Q: What does ML-HSE06 give for Sr3Bi2TeO9 in P-3c1?
A: The electronic contribution to the dielectric constant is 4.38.

Q: What does ML-HSE06 with spin–orbit coupling give for the GaAs0.75P0.25–In0.25Ga0.75P heterointerface, pseudomorphic on GaAs(110) (remark: this method failed a lab check)?
A: The valence band step from In0.25Ga0.75P to GaAs0.75P0.25 is 0.32 eV.

Q: What does ML-r²SCAN give for Ta and La on each other's sites in lanthanum tantalum oxide La3TaO7 in Pnma (charge: 0)?
A: The site-exchange energy for two neighboring atoms is 2.83 eV.

Q: What does ML-r²SCAN with HSE06's shift give for glassy Zn0.3Ba0.26Ga0.23P0.21O1.43 (remark: a learned potential made the glass; this method failed a lab check)?
A: The predicted band gap energy by the Tauc method is 4.22 eV.

Task: estimate the ML-r²SCAN with HSE06 band edges result for Zr3Si2 on β-Ga2O3(010) (remark: this method failed a lab check).
Answer: n-type Schottky barrier 0.14 eV

Q: What does ML-r²SCAN give for Ca5Y2Zn3Ag3 in C2/m?
A: The rigidity modulus is 15.5 GPa.

Q: What does ML-HSE06, on the structure from r²SCAN give for TiCrO4 in P21/c?
A: The electronic contribution to the dielectric constant is 7.86.

Task: estimate the ML-HSE06 result for Y8P6N in Fm-3m.
Answer: predicted bandgap 0.00 eV

Q: What does ML-r²SCAN give for the scandium gold phosphide Sc2Au3P4 in R-3m?
A: The compression modulus is 103 GPa.

Task: estimate the ML-r²SCAN result for Cs2Y4Hf7Mg2O23 in P2_1 (remark: without LO-TO splitting).
Answer: highest phonon wavenumber at q = 0 (without LO–TO splitting) 777 cm-1

Task: estimate the ML model of a learned potential result for amorphous Al62Ta20As18 oxide.
Answer: specific mass 4.27 g/cm3

Q: What does an ML model of a dielectric-dependent hybrid with spin–orbit coupling give for the SrHf0.5Sn0.5O3–LaScO3 heterointerface, pseudomorphic on KTa0.75Nb0.25O3(001) (remark: this method failed a lab check)?
A: The valence band step from LaScO3 to SrHf0.5Sn0.5O3 is -0.74 eV.